Machine-learning estimates, not calculations

zinc-blende aluminum arsenide, silver substituting for aluminum adjacent to gallium substituting for arsenic by ML-HSE06 hybrid DFT (remark: shallow levels aren't counted) => (-/2-) defect level above the top of the valence band 1.22 eV
cubic yttrium oxide, nitrogen substituting for oxygen adjacent to nickel in an interstitial position by ML-HSE06 hybrid DFT (remark: shallow levels aren't counted) => (0/-) defect level above the top of the valence band 3.61 eV